Estimated by a model fitted to DFT

When the HfTe3(001)/Tm(10-10) interface is calculated with ML-estimated r2SCAN+rVV10, the work of separation is 2.16 J/m2.